Estimates from a network trained on simulations for materials that may not exist (not calculations):

compound; space group; method; interband contribution to ε_2 at 0.5 eV
Ba3Eu2As3Br4F5; Amm2; ML-r²SCAN+rVV10; 1.92
Hf6Cu16Ge7; Fm-3m; ML-DFT (r2SCAN); 69
ScCd3; P63/mmc; ML-DFT (r2SCAN); 73
BaMnAgAs; P4/nmm; ML-DFT (r2SCAN); 24.7
HoMnSi; Pnma; ML-DFT (r2SCAN); 41.3
Sr3Ca2Ru2Au2; C2/m; ML-DFT (r2SCAN); 43.0
Pd2Pt7FeSb2; Cmmm; ML-DFT (r2SCAN); 73
Mg4PdAu3; P4/mmm; ML-DFT (r2SCAN); 63